Estimates, from a fitted model

# ML-estimated static relative permittivity
SnBi$_{4}$O$_{7}$ = 46.4
CaSr$_{3}$Sn$_{2}$O$_{6}$ = 15.7
Sr$_{2}$ZnTi$_{2}$O$_{7}$ = 43.7
Ca4YIn3O10 = 16.1
Ba$_{2}$YbNbCe$_{0.0178}$La$_{0.0002}$O$_{6.04}$ = 34.5
ZnSb$_{2}$N$_{2}$O$_{3}$ = 10.6
Ho$_{3}$Al$_{3}$Y$_{2}$O$_{12}$ = 12.3
antifluorite dimagnesium carbide = 15.3
Ho$_{2}$O$_{2}$SiN$_{2}$ = 12.6
Ba$_{2}$TbNb$_{0.9}$Ta$_{0.1}$Ce$_{0.018}$O$_{6.036}$ = 40.7
strontium zinc niobate (Sr$_{3}$ZnNb$_{2}$O$_{9}$) = 45.6
GdHoO$_{3}$ = 22.0
CuSc$_{2}$S$_{4}$ = 13.9
Sr$_{9}$Li$_{2}$P$_{12}$O$_{40}$ = 7.6
Ca$_{0.99}$Fe$_{0.01}$O = 12.1
Ba$_{0.74}$Sr$_{0.26}$TiO$_{3}$ = 495
TeN2 = 12.4
MgSb$_{2}$S$_{6}$ = 21.8
YSbF$_{8}$ = 5.9
Sr2CuGe2O7 = 8.8
BaCoSiO4 = 9.4
Li$_{0.92}$Tm$_{0.08}$BC = 16.5
LuSbO$_{4}$ = 13.9
Dy0.99Ca0.01CoO3 = 16.3